ML-r²SCAN+rVV10 gives CrS₆F₂ (space group #12) an estimated band gap of 0.71 eV. ML-r²SCAN+rVV10 gives a-Hf₂₁Zr₉.₈La₃O₆₆.₂ (remark: a learned potential made the glass) an E_form of -3.73 eV atom⁻¹. ML-r²SCAN gives amorphous Si57Ti24Y19 oxide (remark: a learned potential made the glass) an estimated bandgap with tail states of 3.35 eV. ML-r²SCAN+rVV10 predicts that Mn17In4B8SbSe18 (space group P-4) (at 300 K) has a phonon thermal conductivity of the isotopically pure crystal of 1.36 W/(m·K). ML-r²SCAN on a learned potential's paths predicts that interstitial strontium (Srᵢ) diffusion in ordered Sr₁.₅Ca₁.₅Mo₃PO₁₃ (space group #59) (ion charge: 2, path: the easiest) has an E_mig of 1.36 eV. ML-r²SCAN+U and HSE06 predicts that CdFe₂O₄ (space group #63) has a total (electronic + ionic) dielectric constant of 35.9. ML-r²SCAN+rVV10 predicts that a-Te₂₀.₈Nb₈.₃Si₂.₉O₆₈.₁ (remark: a learned potential made the glass) has an E_form of -1.75 eV atom⁻¹. ML-r²SCAN+rVV10 gives the NdH₂Cl(101) surface (space group #6) a surface energy σ of 0.71 J/m². ML-r²SCAN gives Mg5Pt6Zn (space group Cmmm) a plasma energy of 6.70 eV. ML-r²SCAN predicts that a-Y₁₈.₃Al₁₀.₅Si₅.₄La₄.₇O₆₁.₁ (remark: a learned potential made the glass) has a dielectric constant κ (static) of 14.6. ML-r²SCAN+rVV10 predicts that Zr₄Ga₂NiSb₆ (space group #164) has a ΔE_f of -0.56 eV atom⁻¹. an ML model of a dielectric-dependent hybrid with spin–orbit coupling predicts that PbTiO3/K0.5Ag0.5Ta0.75Sb0.25O3 on Ba0.5Pb0.5TiO3(001) (remark: this method failed a lab check) has a valence band discontinuity ΔE_v (positive if higher in PbTiO₃) of 1.13 eV. ML-r²SCAN+rVV10 with HSE06 band edges predicts that Zn (0001) deposited on orthorhombic perovskite-type LaInO₃ (010) has a Schottky barrier height for electrons of 1.53 eV. ML-r²SCAN+rVV10 gives a neutral sulfur vacancy defect (Vac_S) in BiCuS₂ (space group #62) (S-rich regime) an E_f of 2.01 eV. ML-rev-vdW-DF2 gives Zn₄SiSe₇ (space group #8) an estimated band gap of 0.85 eV. ML-r²SCAN with HSE06's shift gives a-GeAsSbSe (atomic ratio Ge:As:Sb:Se = 5:24:31:40) (remark: a learned potential made the glass; this method failed a lab check) an estimated Tauc bandgap E_g of 0.89 eV.